ML-r²SCAN gives tetragonal Sr5Pt4Cr (P4/mmm, #123) a reflectance at 633 nm of 58 %.